ML estimates for possibly hypothetical materials:

compound	functional	remark	Young's modulus [GPa]
Ge-S-Se glass (14 at.% S and 14 at.% Se, balance Ge)	ML-r2SCAN+rVV10	a learned potential made the glass	58
SiAlCaON glass (29.2 at.% Si, 7.2 at.% Al, 3.6 at.% Ca, 34.8 at.% O and 25.2 at.% N)	ML-r2SCAN+rVV10	a learned potential made the glass	142
amorphous La16Ga44Se40	ML-r2SCAN+rVV10	a learned potential made the glass	51.6
aluminum zirconium oxide glass (Al<sub>0.92</sub>Zr<sub>0.08</sub>O<sub>1.54</sub>)	ML-r2SCAN+rVV10	a learned potential made the glass	161
S-Sb-Te glass (35 at.% Sb and 20 at.% Te, balance S)	ML-r2SCAN+rVV10	a learned potential made the glass	20.7
tellurium bismuth gallium oxide glass (Bi/(Te+Bi+Ga) = 0.38, Ga/(Te+Bi+Ga) = 0.16)	ML-r2SCAN+rVV10	a learned potential made the glass	45.1
silicon potassium boron oxide glass (K/(Si+K+B) = 0.35, B/(Si+K+B) = 0.2)	ML-r2SCAN+rVV10	a learned potential made the glass	31.4
Si-Hf-Te-O glass (cation ratio Si:Hf:Te = 60:22:18)	ML-r2SCAN+rVV10	a learned potential made the glass	66
Te-Se-Zn-Ge glass (30 at.% Se, 15 at.% Zn and 9 at.% Ge, balance Te)	ML-r2SCAN+rVV10	a learned potential made the glass	21.6
gallium phosphorus magnesium oxide glass (P/(Ga+P+Mg) = 0.44, Mg/(Ga+P+Mg) = 0.09)	ML-r2SCAN+rVV10	a learned potential made the glass	66
titanium tantalum lutetium oxide glass (Ta/(Ti+Ta+Lu) = 0.22, Lu/(Ti+Ta+Lu) = 0.1)	ML-r2SCAN+rVV10	a learned potential made the glass	113
ZrBaON glass (29.9 at.% Zr, 15.4 at.% Ba, 13.7 at.% O and 41 at.% N)	ML-r2SCAN+rVV10	a learned potential made the glass	81
Fe-Si-P glass (27 at.% Si and 15 at.% P, balance Fe)	ML-r²SCAN	a learned potential made the glass; the modulus is about 15% above a fully relaxed glass's	170
glassy Al-Sb-Si (25 at.% Sb and 9 at.% Si, balance Al)	ML-r2SCAN+rVV10	a learned potential made the glass	66
SiBaAlON glass (24 at.% Si, 13.9 at.% Ba, 4.2 at.% Al, 37.7 at.% O and 20.3 at.% N)	ML-r2SCAN+rVV10	a learned potential made the glass	77
glassy Fe-Nb-Sc-Cr (16 at.% Nb, 8 at.% Sc and 7 at.% Cr, balance Fe)	ML-r²SCAN	a learned potential made the glass; the modulus is about 15% above a fully relaxed glass's	120
C-H-Si-O glass (13 at.% H, 8 at.% Si and 7 at.% O, balance C, mass density 2.711 g cm⁻³)	ML-r2SCAN+rVV10	a learned potential made the glass	340
tantalum titanium scandium oxide glass (Ta<sub>0.76</sub>Ti<sub>0.18</sub>Sc<sub>0.06</sub>O<sub>2.35</sub>)	ML-r2SCAN+rVV10	a learned potential made the glass	96
amorphous Ti53Ca47 oxide	ML-r2SCAN+rVV10	a learned potential made the glass	92
MgSiON glass (33.4 at.% Mg, 13.6 at.% Si, 37.6 at.% O and 15.4 at.% N)	ML-r2SCAN+rVV10	a learned potential made the glass	134
glassy Fe-B-Hf (24 at.% B and 16 at.% Hf, balance Fe)	ML-r²SCAN	a learned potential made the glass; the modulus is about 15% above a fully relaxed glass's	164
amorphous Ge35Hf27Te38	ML-r2SCAN+rVV10	a learned potential made the glass	46.8
silicon zinc oxide glass (Zn/(Si+Zn) = 0.47)	ML-r2SCAN+rVV10	a learned potential made the glass	70
Te-As-Si glass (14 at.% As and 11 at.% Si, balance Te)	ML-r2SCAN+rVV10	a learned potential made the glass	18.2